formula, space group, theory, estimated least direct gap slope with log volume [eV]
monoclinic Fe1 O10 P2 Sn2, C2/c, ML-r²SCAN+U, 0.02